| formula | functional | remark | ideal work of separation [J/m2] |
|---|---|---|---|
| FeGa<sub>2</sub>S<sub>4</sub> bilayer | ML-r²SCAN+rVV10 | this method failed a lab check | 0.263 |
| CuSe<sub>2</sub>I bilayer | ML-r²SCAN+rVV10 | this method failed a lab check | 0.277 |
| bilayer AlS(SH)2 | ML-r²SCAN+rVV10 | this method failed a lab check | 0.285 |
| Nb<sub>3</sub>TeCl<sub>7</sub> bilayer | ML-r²SCAN+rVV10 | this method failed a lab check | 0.235 |
| bilayer CrTeS4 | ML-r²SCAN+rVV10 | this method failed a lab check | 0.310 |
| bilayer TaPtTe5 | ML-r²SCAN+rVV10 | this method failed a lab check | 0.348 |
| CoPS<sub>4</sub> bilayer | ML-r²SCAN+rVV10 | this method failed a lab check | 0.264 |
| bilayer CuInP2Se6 | ML-r²SCAN+rVV10 | this method failed a lab check | 0.277 |
| La<sub>2</sub>TeI<sub>2</sub> bilayer | ML-r²SCAN+rVV10 | this method failed a lab check | 0.206 |
| NbMoS<sub>4</sub> bilayer | ML-r²SCAN+rVV10 | this method failed a lab check | 0.379 |
| InSiS<sub>3</sub> bilayer | ML-r²SCAN+rVV10 | this method failed a lab check | 0.242 |
| PtTeSe bilayer | ML-r²SCAN+rVV10 | this method failed a lab check | 0.387 |